Calculated results with some random noise added

monoclinic HfO2 (P21/c), Nb-on-Hf substitution next to Lu substituting for Hf by approximate HSE06 => equilibrium binding energy at the conduction band's bottom 0.01 eV